{"compound": "a-Ga10Sb10Te26Se54 (at.%)", "method": "ML-r²SCAN+D3", "remark": "a learned potential made the glass", "formation energy E_f [eV per atom]": -0.13}
{"compound": "Cu8Hg3FeGe4O16", "space_group": "Imm2", "system": "(110) surface", "method": "ML-r2SCAN", "surface energy per unit area [J/m^2]": 0.51}
{"compound": "Cs2PtI2Br2", "space_group": "I4/mmm", "method": "ML-r²SCAN+rVV10", "estimated E_gap [eV]": 1.62}
{"compound": "Pmmn TaNi3 (010) on Pca21 ZrO2 (210)", "method": "ML-r²SCAN+rVV10", "remark": "this method failed a lab check", "ideal work of separation (W_sep) [J/m^2]": 2.35}
{"compound": "P63/mmc Nb2AlC (0001)/C2/c SrSiO3 (100) stack, fit 3", "method": "ML-r²SCAN+rVV10 with HSE06 band edges", "remark": "this method failed a lab check", "n-SBH [eV]": 1.61}
{"compound": "body-centered cubic Pt", "system": "Al in dilute solid solution", "method": "ML-r2SCAN", "solution enthalpy referenced to the pure solute element [eV]": -3.00}
{"compound": "Ga (010) in contact with NaF (110)", "method": "ML-r²SCAN+rVV10", "remark": "this method failed a lab check", "separation work [J/m^2]": 0.50}
{"compound": "P6/mmm ScB2 (10-11)/Fdd2 Ag2O3 (010) stack", "method": "ML-r²SCAN+rVV10 with HSE06 band edges", "remark": "this method failed a lab check", "n-SBH [eV]": 0.32}